Estimates for ideal, clean interfaces

Crystal, Functional, Remark, Result
Ru(10-11) (P63/mmc) on Ti2O3(11-20) (R-3c), ML-estimated r²SCAN+rVV10, -, work of interfacial separation 3.08 J m⁻²
C(0001) (P63/mmc) on Ba2SnO4(001) (I4/mmm), ML-estimated r²SCAN+rVV10, this method failed a lab check: work of separation, work of interfacial separation 0.4 J m⁻²
CrSb(10-10) (P63/mmc) on Mg2Sn(111) (Fm-3m), ML-estimated r²SCAN+rVV10, this method failed a lab check: work of separation, work of interfacial separation 0.76 J m⁻²
Co(100) (Fm-3m) on PaAs2(001) (P4/nmm), ML-estimated r²SCAN+rVV10, -, work of interfacial separation 3 J m⁻²
ZrSiS(001) (P4/nmm) on SrZrO3(010) (Pnma), ML-estimated r²SCAN+rVV10, this method failed a lab check: work of separation, work of interfacial separation 0.68 J m⁻²
Ti2GaN(0001) (P63/mmc) on Co2MnSi(111) (Fm-3m), ML-estimated r²SCAN+rVV10, -, work of interfacial separation 4.89 J m⁻²
Zn(0001)–MgF2(100) interface, ML-estimated r²SCAN+rVV10, this method failed a lab check: a work of adhesion's change between two substrates, work of separation (WoS) 0.24 J m⁻²
Pt(111)–Si-ended La2SiO5(010) interface, ML-estimated r²SCAN+rVV10, this method failed a lab check: a work of adhesion's change between two substrates, work of separation (WoS) 0.99 J m⁻²
Tl(0001)–Bi2O3(010) interface, ML-estimated r²SCAN+rVV10, this method failed a lab check: a work of adhesion's change between two substrates, work of separation (WoS) 0.48 J m⁻²
CuBr(111)A (F-43m) on CaMg2Bi2(0001) (P-3m1), ML-estimated r²SCAN+rVV10, -, work of interfacial separation 0.76 J m⁻²
Rb2Se(111) (Fm-3m) on SrTiO3(110) (Pm-3m), ML-estimated r²SCAN+rVV10, -, work of interfacial separation 0.29 J m⁻²
RuAs2(010) (Pnnm) on MgO(100) (Fm-3m), ML-estimated r²SCAN+rVV10, -, work of interfacial separation 0.47 J m⁻²